Properties predicted by machine learning for possibly hypothetical materials (not simulated directly)

When the 4H-SiC (000-1)–LaSi interface is calculated with ML-r2SCAN meta-GGA, the interfacial energy is 1.77 J/m^2.